Surrogate-model predictions

YAg (100)/ZnF₂ (100) by ML-estimated r2SCAN+rVV10 (remark: this method failed a lab check: work of separation) → ideal work of separation 3.1 J/m2